{"compound": "GaTe monolayer on a CoSi2 (111) electrode", "method": "ML-r2SCAN+rVV10", "unrelaxed work of separation [J/m²]": 0.33}
{"compound": "GeSe monolayer on a Pd (100) electrode", "method": "ML-r2SCAN+rVV10", "unrelaxed work of separation [J/m²]": 2.93}